formula; space group; system; method; remark; result
CuSn2; I4/mcm; (312) surface; ML-DFT-r2SCAN; -; work function 4.3 eV
P-4m2 AlInAs2 (112) [zincblende (110)] contacted by P6/mmm tantalum diboride (0001); -; -; ML-r2SCAN+rVV10 with HSE06 band edges; this method failed a lab check; electron barrier 0.4 eV